# Output of a DFT surrogate for possibly hypothetical materials

Cs3KCa3Al6O13 (P-1, triclinic), temp. 300 K
functional: ML-r2SCAN
median vg (heat carriers): 2.54 km s⁻¹

octalithium stannate (P6_3cm, hexagonal), temp. 300 K
functional: ML-r2SCAN
median vg (heat carriers): 3.88 km s⁻¹

ordered Mg0.5Zn0.5Se (P-4m2, tetragonal), temp. 300 K
functional: ML-r2SCAN
median vg (heat carriers): 2.23 km s⁻¹

yttrium oxyselenide (P-3m1, trigonal), temp. 300 K
functional: ML-r2SCAN
median vg (heat carriers): 2.90 km s⁻¹

Cr3CoTe8O22 (P2_1/c, monoclinic), temp. 300 K
functional: ML-r²SCAN+U
median vg (heat carriers): 2.31 km s⁻¹

Gd14MgRh2Pb7O32 (Fd-3m, cubic), temp. 300 K
functional: ML-r2SCAN
median vg (heat carriers): 2.04 km s⁻¹

BaPb3S4 (Pm, monoclinic), temp. 300 K
functional: ML-r2SCAN
median vg (heat carriers): 1.40 km s⁻¹

Na2ZnTeS (P3m1, trigonal), temp. 300 K
functional: ML-r²SCAN+rVV10
median vg (heat carriers): 1.94 km s⁻¹

SrCa2PbS4 (P2/m, monoclinic), temp. 300 K
functional: ML-r²SCAN+rVV10
median vg (heat carriers): 2.25 km s⁻¹

Be6Co2SnMoO12 (P2/c, monoclinic), temp. 300 K
functional: ML-r²SCAN+U
median vg (heat carriers): 3.96 km s⁻¹

Zn2CdAs6 (Fmm2, orthorhombic), temp. 300 K
functional: ML-r2SCAN
median vg (heat carriers): 1.93 km s⁻¹

BaGa2Te2Se2 (Cccm, orthorhombic), temp. 300 K
functional: ML-r²SCAN+rVV10
median vg (heat carriers): 1.54 km s⁻¹

ordered Hf0.5Zr0.5S3 (Pm, monoclinic), temp. 300 K
functional: ML-r²SCAN+rVV10
median vg (heat carriers): 2.60 km s⁻¹

GaPO4 (Fddd), at 300 K
functional: ML-r²SCAN+U
median vg (heat carriers): 2.95 km s⁻¹

NaAs4O6I (P6/mmm, hexagonal), temp. 300 K
functional: ML-r²SCAN+rVV10
median vg (heat carriers): 3.10 km s⁻¹

Ti2Hg6WO10 (P-1, triclinic), temp. 300 K
functional: ML-r2SCAN
median vg (heat carriers): 1.75 km s⁻¹